Estimates, from a fitted model

# ML-estimated energy gap [electron volts]; ML-estimated formation enthalpy [eV/atom]; ML-estimated thermal conductivity [W/(m K)]; ML-estimated modulus of compression [GPa]; ML-estimated Young's modulus [GPa]
Cu0.7136Ag0.1784Ga5.503Se7.605: 1.87, -0.72, 2.37, 46, 60
Sr0.96Ba0.04N2O6 [Pa-3]: 4.84, -1.14, 2.01, 33, 32.4
Ba2NaAg3S5: 1.31, -1.15, 0.52, 44, 49.4
Y10Cu5Sr10O29 [C2, monoclinic]: 2.43, -3.07, 2.03, 110, 147
CdBiAgSe3: 0.77, -0.37, 0.413, 44, 42.6
MnCd2Se4: 1.38, -0.62, 1.24, 41, 39.6
HgP3S6Tl: 2.33, -0.32, 0.84, 20, 27.0
Cs2AgBiBr3.56I2.44: 2.14, -1.15, 0.306, 21, 22.2
Na2CdSiSe4: 2.72, -0.94, 0.76, 31, 33.9
AgSi0.16Sb0.84Se2: 1.07, -0.23, 0.316, 39, 34.1
Lu0.2Tb0.8VO4: 3.56, -3.17, 6.8, 130, 136
Ba2MnAg1.86Se1.96S0.04O2: 1.23, -1.72, 1.18, 60, 80
FeSbF6: 2.61, -2.37, 1.72, 14, 32.8
Sr2CdSb0.02Te0.98O6: 3.87, -2.27, 2.26, 130, 131
CaGeSnO5: 4.44, -2.41, 4.29, 110, 136
SiAg4S4: 2.27, -0.38, 0.296, 40, 28.0
Cd0.1Ca0.9O: 5.71, -3.09, 6.3, 120, 178
iridium(III) selenide [Pbcn, orthorhombic]: 0.85, -0.37, 6.2, 140, 169
Ga0.75In0.25As: 1.09, -0.37, 10.4, 69, 98
K0.04NaCu0.96SnSe3: 1.30, -0.63, 0.66, 31, 33.0
RbCS2Cl6: 3.59, -0.62, 0.70, 8, 10.0
Sn0.52Cd0.48I2: 2.49, -0.57, 0.383, 18, 22.4
Cs7SmGeSe7: 2.32, -1.43, 0.390, 17, 20.0
CdSb0.99As0.01: 0.46, -0.07, 1.62, 47, 52
CrOsS: 0.84, -0.37, 5.4, 190, 229
Bi2O2.97Se0.03: 2.87, -1.21, 1.12, 56, 73
SnAg2CoSe4: 1.02, -0.30, 0.65, 47, 41.3
Al1.4In0.6Se3 [R-3m, rhombohedral]: 2.39, -0.96, 1.04, 33, 43.4
phosphorus pentasulfide: 3.08, -0.24, 3.58, 10, 21.1
SmMgSeF: 1.51, -2.49, 2.55, 66, 89
BiS0.3Se0.7I: 1.31, -0.37, 0.58, 23, 29.8
Bi4SnZnAl2Se11: 1.01, -0.57, 0.55, 36, 43.3